Compound & Symmetry & System & Theory & Formation energy [eV] \\
\hline
Sc3RhGaAl2Si2 & Amm2 & neutral Al vacancy, Al-rich & ML-r2SCAN meta-GGA & 2.44 \\